{"compound": "Sr(111) on ZnWO4(010) (wolframite structure)", "method": "ML-r2SCAN+rVV10 with HSE06 band edges", "electron barrier [eV]": 0.33}
{"compound": "Mg4FeS5", "space_group": "R-3m", "method": "ML-r2SCAN", "remark": "without LO-TO splitting", "top optical phonon [cm-1]": 363}